A fitted model's guesses for possibly hypothetical materials (not calculations)

Within ML-PBEsol+U, trigonal SrRhRuO6 (P312) is found to have a maximum e31,f of 0.51 C/m². tetragonal Ag2HgI4 (P-42m) was studied in ML-r2SCAN+rVV10 and r2SCAN, where its maximum e31,f equals 0.45 C/m². Within ML-r2SCAN, NaPd(BF4)F2 (P1) is found to have a maximum e31,f of 0.359 C/m². orthorhombic Ca3P4 (Fdd2) was studied in ML-r2SCAN, where its maximum e31,f equals 0.156 C/m². Within ML-r2SCAN+U and HSE06, Ra2MnGaO5 (Ima2) is found to have a maximum e31,f of 0.73 C/m². Zn2SeSO8 (Cmm2) was studied in ML-r2SCAN, where its maximum e31,f equals 0.81 C/m². tetragonal RbBe8Te4P2I3 (I-42m) was studied in ML-r2SCAN+rVV10 and r2SCAN, where its maximum e31,f equals 0.143 C/m². tetragonal Cu4HfTe4 (I-42m) was studied in ML-r2SCAN+rVV10 and r2SCAN, where its maximum e31,f equals 0.042 C/m².